Hf5C2 (P63/mmc), (0001) surface
functional: ML-BEEF-vdW, on RPBE's structures
E_ads(H) from BEEF-vdW: -1.26 eV

BaYCuSe₃ (P2₁/m), neutral missing barium atom, Ba-rich
functional: ML-r²SCAN+rVV10
formation enthalpy: 5.53 eV

YZr₂N₃(0001) surface (P-3m1)
functional: ML-r2SCAN meta-GGA
WF: 3.53 eV

Zn₂Mg₃O₈ (C2/m)
functional: ML-r²SCAN+U+rVV10
estimated band-gap energy: 2.41 eV